These calculated values have been blurred a little, so none is exact

{"compound": "C", "system": "+1 state of the interstitial F atom, diamond-cubic", "method": "approximate r2SCAN", "remark": "The program warned of excitonic_instability at the lowest form or on the highest hop, so an electronic state may not be the lowest; At the highest saddle the closed shell isn't the lowest electronic state; If the spin changes on the way, to 2 unpaired electrons, the barrier in HSE06 could be as low as 4.49 eV", "long-range migration barrier (in all three dimensions) [eV]": 4.52}
{"compound": "Si2N2O", "space_group": "Cmc21", "system": "Au(i)^-1, orthorhombic", "method": "approximate r2SCAN", "migration enthalpy (along [0 0 1]) [eV]": 0.21}